Within ML-HSE06, monoclinic LaSr$_{4}$BaPO$_{9}$ (C2/c) is found to have an electronic permittivity of 3.4.
K7NaNb8O16F16 (Pm) was studied in ML-r²SCANh, where its electronic permittivity equals 3.0.
Within ML-r²SCAN, monoclinic Bi$_{4}$Zn$_{3}$Ca$_{8}$Te$_{3}$O$_{14}$ (P2/c) is found to have an electronic permittivity of 5.9.
Within ML-HSE06, K2AuF·H2O (P21) is found to have an electronic permittivity of 2.7.
PtSeO4 (C2/c) was studied in ML-HSE06, where its electronic permittivity equals 3.6.
Within ML-r²SCAN+U, MgV2O6 (C2/m) is found to have an electronic permittivity of 4.5.
Within ML-r²SCAN, monoclinic Zr$_{2}$Gd$_{2}$O$_{7}$ (Cc) is found to have an electronic permittivity of 4.5.
Zr4CrNiO11 (Pmm2) was studied in ML-HSE06, on the structure from r²SCAN, where its electronic permittivity equals 5.3.